formula & space group & functional & E$_{coh}$ [eV per atom] \\
\hline
Cd2AuGaTe4 & I-42m & ML-r2SCAN+rVV10 & 2.77 \\
Sr$_{5}$Nb$_{2}$Sb$_{2}$ & Cmce & ML-r2SCAN+rVV10 & 3.71 \\
Sr$_{2}$Ac$_{3}$Mg$_{3}$Al$_{2}$Ni$_{5}$ & Pm & ML-r²SCAN & 3.58 \\
Yb$_{8}$Al$_{35}$Ga$_{5}$Ir$_{32}$ & I4/mmm & ML-r²SCAN & 5.73 \\
Mg$_{3}$S$_{2}$BrF & P2$_{1}$3 & ML-r2SCAN+rVV10 & 4.02 \\
zinc hexafluorosilicate & R$\bar{3}$ & ML-r²SCAN & 4.55 \\
LaIn$_{2}$Ni$_{9}$ & R$\bar{3}$m & ML-r²SCAN & 4.37 \\
NbAs$_{2}$P$_{3}$O$_{15}$ & P4$_{2}$/mnm & ML-r²SCAN & 5.06 \\
TiCu$_{4}$Zn & Pmmm & ML-r²SCAN & 3.68 \\
Y2C3Sb & P21/c & ML-r2SCAN+rVV10 & 6.37 \\
LiGaC & P6$_{3}$/mmc & ML-r²SCAN & 3.96 \\
NiLa$_{5}$ & F$\bar{4}$3m & ML-r²SCAN & 4.12 \\
Mg$_{4}$Pd$_{2}$In$_{5}$ & P2/m & ML-r²SCAN & 2.77 \\
Ti$_{4}$Mo$_{5}$ & C2/m & ML-r²SCAN & 5.28 \\
La$_{2}$Zr$_{4}$AuSn$_{3}$ & Pmm2 & ML-r²SCAN & 5.00 \\
Ca4AuZn & P4/mmm & ML-r²SCAN & 2.56 \\
In2C3 & P21/c & ML-r²SCAN & 5.32 \\
In$_{5}$Bi$_{3}$ & Cmmm & ML-r2SCAN+rVV10 & 2.55 \\
TlOs$_{2}$O$_{6}$ & Fd$\bar{3}$m & ML-r²SCAN & 5.02 \\
GaSiAsTe & P3m1 & ML-r2SCAN+rVV10 & 3.55 \\
CaGd2Ni2Rh7 & Cmmm & ML-r²SCAN & 5.22 \\
TiNi7AsGa3 & R3m & ML-r²SCAN & 4.44 \\
Y2Er2VB12Pd & P-4 & ML-r²SCAN & 6.31 \\
Nb3RhF2 & P63/mmc & ML-r²SCAN & 5.87 \\
Y$_{5}$Cu$_{2}$In & I4/mcm & ML-r²SCAN & 4.14 \\
TbAsO$_{4}$(OH)$_{2}$ & P$\bar{1}$ & ML-r²SCAN & 4.89 \\
Sr$_{8}$Mg$_{5}$Ga$_{6}$Ni & Cm & ML-r²SCAN & 2.49 \\
YInCo2Ni3Ge4 & P6/mmm & ML-r2SCAN+rVV10 & 4.74 \\
ordered Ge$_{0.5}$Sn$_{0.5}$Ni$_{3}$ & C2/m & ML-r²SCAN & 4.49 \\
Ba$_{3}$LiZnPd$_{3}$ & P4/mmm & ML-r²SCAN & 3.17 \\
ordered Ca$_{1.5}$Sr$_{0.5}$N & C2/m & ML-r2SCAN+rVV10 & 3.88 \\
LaMg$_{2}$ZnSn & I4mm & ML-r²SCAN & 2.88 \\